* RbLaSe2(0001)/CsCuO(100): ML-r²SCAN+rVV10 (remark: this method failed a lab check) work of separation 0.41 J/m²
* amorphous Ge62Ta27Al11 oxynitride with 21% N: ML-r²SCAN (remark: a learned potential made the glass) predicted gap with tail states 2.83 eV
* Ta3Zn2N in P4132, #213, neutral N-site vacancy (V_N), N-rich chemical potentials: ML-r²SCAN formation energy 3.88 eV
* Ba2CaZn2Se5 in Cm: ML-r²SCAN+rVV10 formation energy -1.73 eV per atom